Sr₃Be₂Ga₂ intermetallic (C2/m) by ML-DFT-r2SCAN → bulk modulus K 31 GPa
InHfSbS5 (C2/m) by ML-r2SCAN+rVV10 → bulk modulus K 30 GPa
gadolinium palladium silicide GdPdSi (Pnma) by ML-DFT-r2SCAN → bulk modulus K 115 GPa
CaH₈I₂N₄ (C2/m) by ML-r2SCAN+rVV10 → bulk modulus K 19 GPa
potassium zirconium nickel arsenide K₄Zr₄Ni₂₇As₂₂ (P4̄2m) by ML-DFT-r2SCAN → bulk modulus K 71 GPa
Nb₃Bi₄Rh(HPO₄)₄(PO₄)₄·8H₂O (P1) by ML-DFT-r2SCAN → bulk modulus K 39 GPa
Ba2RuAl5 (I4mm) by ML-DFT-r2SCAN → bulk modulus K 43 GPa
niobium vanadium tin sulfide NbV₃SnS₄ (P3̄m1) by ML-DFT-r2SCAN → bulk modulus K 72 GPa
Mg₂Mn₃O₂Sb₂ (I4/mmm) by ML-DFT-r2SCAN → bulk modulus K 73 GPa
YIrMo intermetallic (P4₂/mmc) by ML-DFT-r2SCAN → bulk modulus K 175 GPa
silver hafnium sulfide Ag₄Hf₃S₈ (P2₁3) by ML-DFT-r2SCAN → bulk modulus K 65 GPa
yttrium nickel ruthenium carbide Y₄Ni₂RuC₅ (C2/m) by ML-DFT-r2SCAN → bulk modulus K 136 GPa
Ge₂Na₂S₆Zn (Cc) by ML-DFT-r2SCAN → bulk modulus K 27 GPa
barium hafnium selenide Ba₃HfSe₅ (P6̄2m) by ML-DFT-r2SCAN → bulk modulus K 42 GPa
Cu₆Fe₁₂Ir₆Ni₃Ti₄ (P4̄2m) by ML-DFT-r2SCAN → bulk modulus K 196 GPa
hafnium zirconium germanide Hf₂Zr₃Ge₅ (Pnma) by ML-DFT-r2SCAN → bulk modulus K 133 GPa
SrCa2Ag2Sn2 (R-3m) by ML-DFT-r2SCAN → bulk modulus K 40 GPa
Y₅AuIn₄ intermetallic (P4/mmm) by ML-DFT-r2SCAN → bulk modulus K 66 GPa
Ba6Sc2Ge5Te6S12 (P-1) by ML-r2SCAN+rVV10 → bulk modulus K 35 GPa
TiPtZn₂ intermetallic (Fm3̄m) by ML-DFT-r2SCAN → bulk modulus K 163 GPa
cesium zinc gold oxide CsZnAu₃O₂ (P6₃/m) by ML-DFT-r2SCAN → bulk modulus K 37 GPa
Na2LiCuAl4Ga2 (I4/mmm) by ML-DFT-r2SCAN → bulk modulus K 41 GPa
Zr2Ti4Al2Ge4W3 (Imm2) by ML-DFT-PBEsol → bulk modulus K 165 GPa
Sc₁₃Al₉Pd₂ intermetallic (P2) by ML-DFT-r2SCAN → bulk modulus K 82 GPa